1. AuIn2(111) contact to 1L-PtS2: ML-r2SCAN+rVV10 unrelaxed work of separation 0.61 J/m²
2. monolayer Bi2Te3 on Ag(110): ML-r2SCAN+rVV10 unrelaxed work of separation 0.84 J/m²
3. Zn(0001) contact to 1L-WSSe (Se side down): ML-r2SCAN+rVV10 unrelaxed work of separation 0.43 J/m²
4. Ag(110) contact to 1L-ZrSe2: ML-r2SCAN+rVV10 unrelaxed work of separation 0.89 J/m²
5. CoSi2(111) contact to 1L-BiOCl: ML-r2SCAN+rVV10 unrelaxed work of separation 0.26 J/m²
6. VSe2 contact to 1L-phosphorene: ML-r2SCAN+rVV10 unrelaxed work of separation 0.32 J/m²
7. Zn(0001) contact to 1L-Sb2Te3: ML-r2SCAN+rVV10 unrelaxed work of separation 0.49 J/m²
8. Sb(0001) contact to 1L-ZrS2: ML-r2SCAN+rVV10 unrelaxed work of separation 0.28 J/m²